Estimates, from a fitted model

Columns: ML-estimated work function [eV]; ML-estimated formation enthalpy per atom [eV/atom]
Ba2SmGaO5: 3.78, -3.08
K2PdC4O4N4: 4.52, -0.76
Pt2Si0.95Ge0.05: 5.20, -0.63
Eu0.25Ca1.75N: 2.87, -0.91
hexagonal EuNi0.18AsAu0.82 [No. 194]: 3.51, -0.96
CeB6.076Mg0.124: 2.62, -0.55
ClO3: 5.53, -0.12
Ba2GeTe2S2: 4.48, -1.47
Eu0.2Ba0.8: 2.52, -0.04
SrSnSeF: 4.06, -2.22
Bi1.75Sb0.25Te1.39Se1.61: 5.24, -0.22
Bi0.99Sb0.01: 4.30, 0.00
LaB3.4104O2.6796: 3.53, -2.10
Sr0.9In0.1: 2.58, -0.15
La0.9Sr0.1MnO3: 4.38, -2.96
Os3Si0.32P0.68: 5.04, -0.13
F: 6.54, -0.22
La0.3Ba0.7B6 [Pm-3m]: 2.67, -0.46
Co0.15Ni0.85S: 5.35, -0.51
NbSiTi [R-3m]: 3.85, -0.71
AlSe: 5.36, -0.98
Cd(ScTe2)2 [R-3m]: 4.74, -1.13
Ta1.03Se1.94Te0.06: 5.48, -0.88
La1.6Y0.4Zn17: 4.01, -0.26